{"compound": "trisodium arsenide (Na₃As)", "space_group": "No. 194", "system": "(101̄1)-oriented surface, from the bulk band edges", "method": "ML-r²SCAN+rVV10", "E_vac − E_VBM [eV]": 2.71}
{"compound": "Zn₈Be₇PtS₁₆ (111̄)", "space_group": "No. 1", "system": "from the bulk band edges", "method": "ML-HSE06", "E_vac − E_VBM [eV]": 6.14}
{"compound": "MgCo4O5", "space_group": "C2/m", "system": "(100) surface, from the bulk band edges", "method": "ML-HSE06", "E_vac − E_VBM [eV]": 5.08}
{"compound": "BiSnF7", "space_group": "P21/c", "system": "(100) surface, from the bulk band edges", "method": "ML-HSE06", "E_vac − E_VBM [eV]": 9.94}